Output of a DFT surrogate for real and hypothetical materials (not calculations)

## Ba4Ta2O9 (10-10) covered by PbF2 (110)
ML-r²SCAN+rVV10 with HSE06 band edges results
valence band offset of PbF2 with respect to Ba4Ta2O9: -1.2 eV